BeCdSe$_2$ (#122), $\mathrm{Be_{i}}$, in the growth that favours it most / ML-r2SCAN with HSE06 band edges (remark: further charges may be stable) / formation energy in the 0 charge state with the Fermi level at the valence band maximum 3.8 eV
Ca2CrO3 (Immm) / ML-r2SCAN+U shifted to the HSE06 gap / n$_c$(589 nm) 2.1
GaCuIrPd (#216) / ML-r2SCAN / localized surface plasmon resonance quality factor −ε$_1$/ε$_2$ at 633 nm 0.2
CuCo$_3$CdO$_9$ (#2) / ML-r2SCAN / lowest energy among non-FM spin configurations, referenced to FM -5 meV per magnetic atom